# Properties predicted by machine learning (not calculations)

We ran ML-r²SCAN+rVV10 with HSE06 band edges on the Nb21S8(100) (I4/m)/Bi2GeO5(110) (Cmc21) interface (remark: this method failed a lab check) and found that its Schottky barrier height for electrons is 0.50 eV. When the (010) facet of EuNiIn2 in Cmcm, no. 63 is calculated with an ML model of the study of adsorption in HSE06+D4 (starting from r²SCAN's structures), the ΔE_ads(NH3) at the HSE06-D4 level is -0.72 eV. We ran ML-r²SCAN+rVV10 on amorphous In–Sn–Zn–O (17 at.% In, 12.6 at.% Sn, 9.9 at.% Zn and 60.6 at.% O) (remark: a learned potential made the glass) and found that its tensile modulus is 112 GPa. When the Pb(111) (Fm-3m)/GeTe(111) (Fm-3m) interface is calculated with ML-r²SCAN+rVV10 with HSE06 band edges (remark: this method failed a lab check), the Schottky barrier height for electrons is 0.28 eV. When the interface between a-HfO0.8N0.8 and GaN is calculated with ML-r²SCAN with hybrid band edges (remark: a learned potential made the glass; this method failed a lab check), the CBO (Hf1O0.8N0.8 minus GaN) is 0.72 eV. We ran ML-r²SCAN+rVV10 on amorphous Ge94Zr6 oxynitride with 27% N (remark: a learned potential made the glass) and found that its tensile modulus is 76 GPa. When La4Gd8Se9N6 in P1 is calculated with ML-r²SCAN, the ΔE_f is -2.11 eV atom⁻¹. We ran ML-r²SCAN with HSE06 band edges on ScNiGa2/Ge(111) (remark: this method failed a lab check) and found that its Schottky barrier height for electrons is 0.38 eV. When amorphous Ta–Si–O (20.1 at.% Ta, 9.9 at.% Si and 70 at.% O) is calculated with ML-HSE06 (remark: a learned potential made the glass), the estimated electronic gap counting tail states is 4.87 eV. We ran ML-r²SCAN+rVV10 on a bilayer of LiVCl6 (remark: this method failed a lab check) and found that its ideal work of separation is 0.236 J m-2. We ran ML-r²SCAN+rVV10 on the Os(10-10)/ML antimonene junction and found that its unrelaxed work of separation W_sep is 3.14 J m-2. We ran ML-r²SCAN+rVV10 on amorphous Zr88Sn12 oxynitride with 41% N (remark: a learned potential made the glass) and found that its density is 5.72 g cm⁻³.